ZnSc2S4 (space group Fd-3m), Fe on Zn's site, in the growth that favours it most; ML-r²SCAN with HSE06 band edges (remark: further charges may be stable); E_form (E_F at midgap) 0.0 eV